Estimates for ideal, clean interfaces

[surrogate r²SCAN+rVV10] face-centered cubic Rh(110)/cubic GaAs(110) (remark: this method failed a lab check: work of separation): separation work = 3.05 J/m2
[surrogate r²SCAN+rVV10] hexagonal AlB₂(0001)/cubic YB₆(111): separation work = 3.06 J/m2
[surrogate r²SCAN+rVV10] anti-K2NiF4-type Ca₄P₂O(001)/tetragonal CuGaS₂(110): separation work = 0.83 J/m2
[surrogate r²SCAN+rVV10] cubic BP(111)B/trigonal MgBr₂(0001): separation work = 0.22 J/m2
[surrogate r²SCAN+rVV10] tetragonal WB(001)/cubic InAs(110) (remark: this method failed a lab check: work of separation): separation work = 1.54 J/m2
[surrogate r²SCAN+rVV10] hexagonal Pt₂Si₃(0001)/orthorhombic Pt₃Ge₂(101): separation work = 2.19 J/m2
[surrogate r²SCAN+rVV10] Cmcm TiSi2(021) on F-43m GaSb(110) (remark: this method failed a lab check: work of separation): separation work = 1.08 J/m2
[surrogate r²SCAN+rVV10] NaCl-type InTe(100)/cubic LaMg₂(100): separation work = 2.12 J/m2
[surrogate r²SCAN+rVV10] P63/mmc Dy(10-10) on P63mc AlN(11-20) (remark: this method failed a lab check: work of separation): separation work = 2.38 J/m2
[surrogate r²SCAN+rVV10] orthorhombic YGe₃(010)/cubic LaPt₂(111): separation work = 2.82 J/m2
[surrogate r²SCAN+rVV10] tetragonal CuBSe₂(110)/tetragonal TeO₂(100): separation work = 0.34 J/m2
[surrogate r²SCAN+rVV10] cubic ThN(100)/scheelite-type CaZnF₄(001) (remark: this method failed a lab check: work of separation): separation work = 1.51 J/m2
[surrogate r²SCAN+rVV10] cubic GaN(100)/cubic AlSb(100): separation work = 3.48 J/m2
[surrogate r²SCAN+rVV10] hexagonal Ti₂InN(0001)/rhombohedral Al₂O₃(0001) (remark: this method failed a lab check: work of separation): separation work = 1.67 J/m2
[surrogate r²SCAN+rVV10] cubic ZrMo₂(110)/chalcopyrite AgInTe₂(110) (remark: this method failed a lab check: work of separation): separation work = 2.38 J/m2
[surrogate r²SCAN+rVV10] Fm-3m Au(100) on Fm-3m Ag(110): separation work = 2.44 J/m2